Source of all values: a machine-learned model estimating the named method's output, not calculations or measurements. Some random noise has been added.

The ML-estimated r2SCAN+rVV10 value of the relaxed film-substrate work of separation for antimony(0001) on aluminum nitride (11-20) (wurtzite structure) with 2.8e14 atoms/cm² of O between them (remark: this method failed its lab check) is 1.70 J m⁻².
The entry for Ti-ended Ti2AlC(0001) (211 MAX structure) coated with platinum(111), with an amount of C equivalent to 0.44 ML at the boundary (remark: this method has passed no lab check, and failed one on pairs that react) records the ML-estimated r2SCAN+rVV10 relaxed work of adhesion as 4.2 J m⁻².
Note that the ML-estimated DFT-r2SCAN interfacial work of separation (both surfaces relaxed, impurity retained by the one that binds it more strongly) for the chromium(110)/disilicon dinitride oxide (010) (sinoite structure) interface with a sheet density of 5.8e14 P atoms per cm² (remark: not checked against measurements) is 0.93 J m⁻².
The relaxed work of separation (cost per unit area of detaching the film, with the impurity on the more favourable face) that ML-estimated DFT-r2SCAN assigns to TaN-ended tantalum nitride (11-21) (ε-TaN structure) coated with lead(001), with 14.3 atoms/nm² of H at the boundary (remark: not checked against measurements) is 0.4 J m⁻².
According to ML-estimated DFT-r2SCAN, the work of separation (relaxed separated slabs minus the joined interface, per unit area, with the impurity on its preferred side) for gold(001) on calcium molybdate (001) (scheelite structure) with S at a dose of 3.7e14 cm^-2 where the two meet (remark: not checked against measurements) equals 0.02 J m⁻².
For the tungsten disilicide/SiGe(100) interface with C at an interstitial site (remark: an idealized interface), the interfacial segregation energy at the ML-estimated DFT-r2SCAN level of theory is -2.6 eV.
If you need the pair binding energy (energy of the isolated neutral defects minus that of the neutral pair) for the Ni_Mo substitutional defect and a single S adatom in adjacent positions in the 1L-MoSe2 lattice, ML-estimated DFT-HSE06 gives 0.9 eV.
In the ML-estimated DFT-HSE06 description of a Na–Ti defect pair ($\mathrm{Na_{Si}}$–$\mathrm{Ti_{i}}$) in elemental silicon-I, the E$_{bind}$ (neutral defects, > 0 is attractive) is 2.7 eV.
Within the ML-estimated DFT-HSE06 approximation, the association energy (neutral defects, positive means attraction) for interstitial Li next to interstitial W in diamond-cubic Ge (Fd-3m) takes the value about 0.8 eV.
For the relaxed interfacial work of separation of titanium nitride (001) on La-ended lanthanum oxyorthosilicate (010) (X1 oxyorthosilicate structure) with an amount of N equivalent to 0.38 ML between them (remark: not checked against measurements), ML-estimated DFT-r2SCAN yields 0.5 J m⁻².
Density functional theory with ML-estimated r2SCAN+rVV10 puts the relaxed work of separation (impurity left on the energetically preferred surface) for an interface holding 4.2e14 atoms/cm² of Ti between rhodium(111) and cobalt monosilicide (001) (FeSi structure) (remark: this method has passed no lab check, and failed one on pairs that react) at about 4.0 J m⁻².
The short answer is that the ML-estimated r2SCAN+rVV10 interfacial work of separation for the nickel(001)/silicon carbide (110) (zinc blende structure) interface with F at a dose of 6.5e14 cm^-2 (remark: this method failed its lab check) is about 1.8 J m⁻².
Density functional theory with ML-estimated DFT-HSE06 puts the binding energy (positive if they attract) (between neutral defects) for an As–Nb defect pair (As_O–Nb_i) in α-quartz germanium dioxide (#152) at 3.00 eV.
Turning to a complex of a Cl substitutional and the vanadium interstitial in diamond-cubic Ge (Fd-3m), the ML-estimated DFT-HSE06 binding energy (positive if they attract) (between neutral defects) amounts to 2.4 eV.
